{"formula": "Cu4P10Sn", "sg": "R3m", "case": "absolute temperature 300 K", "xc": "ML-r²SCAN", "lattice thermal conductivity κ_pure of isotopically pure material [W/mK]": 2.5}
{"formula": "GaLiO2", "sg": "I41/amd", "case": "absolute temperature 300 K", "xc": "ML-r²SCAN", "lattice thermal conductivity κ_pure of isotopically pure material [W/mK]": 9}
{"formula": "Nb7O20Ta", "sg": "Immm", "case": "absolute temperature 300 K", "xc": "ML-r²SCAN", "lattice thermal conductivity κ_pure of isotopically pure material [W/mK]": 4}
{"formula": "As2Cd3MnSb6Se16", "sg": "P-1", "case": "absolute temperature 300 K", "xc": "ML-r2SCAN+rVV10", "lattice thermal conductivity κ_pure of isotopically pure material [W/mK]": 0.7}
{"formula": "Al2Li12MgO13", "sg": "P4122", "case": "absolute temperature 300 K", "xc": "ML-r²SCAN", "lattice thermal conductivity κ_pure of isotopically pure material [W/mK]": 7}
{"formula": "C8MoN8Ni2", "sg": "I4/mcm", "xc": "ML-r²SCAN", "average LTC at 300 K excluding isotope scattering, from r2SCAN Boltzmann transport calculations [W/mK]": 2.7}
{"formula": "As4BeGa2Ge", "sg": "I-42m", "case": "temperature: 300", "xc": "ML-r²SCAN", "average LTC at 300 K excluding isotope scattering, from r2SCAN Boltzmann transport calculations [W/mK]": 39}
{"formula": "PbFe2Se4", "sg": "Ama2", "case": "temperature: 300", "xc": "ML-r²SCAN", "average LTC at 300 K excluding isotope scattering, from r2SCAN Boltzmann transport calculations [W/mK]": 0.5}
{"formula": "Ga7P8Y", "sg": "Cm", "case": "absolute temperature 300 K", "xc": "ML-r²SCAN", "lattice thermal conductivity κ_pure of isotopically pure material [W/mK]": 17}
{"formula": "Al2As4BeGe2", "sg": "C2", "case": "absolute temperature 300 K", "xc": "ML-r²SCAN", "lattice thermal conductivity κ_pure of isotopically pure material [W/mK]": 33}
{"formula": "GaLa3O6", "sg": "P2/c", "case": "absolute temperature 300 K", "xc": "ML-r²SCAN", "lattice thermal conductivity κ_pure of isotopically pure material [W/mK]": 2.8}
{"formula": "Ca3F8Sr", "sg": "Pm-3m", "case": "absolute temperature 300 K", "xc": "ML-r²SCAN", "lattice thermal conductivity κ_pure of isotopically pure material [W/mK]": 5}